Learned estimates of DFT results for possibly hypothetical materials:

Compound; Theory; Remark; Electron barrier [eV]
film of Be5Au on β-Ga2O3(100); ML-r2SCAN with HSE06 band edges; this method failed a lab check; -0.13
film of TiNi2Ga on GaN(10-10); ML-r2SCAN with HSE06 band edges; this method failed a lab check; 0.74
film of MoRh3 on InP(001); ML-r2SCAN with HSE06 band edges; this method failed a lab check; 0.43
film of WIr on α-Ga2O3(0001); ML-r2SCAN with HSE06 band edges; this method failed a lab check; 0.98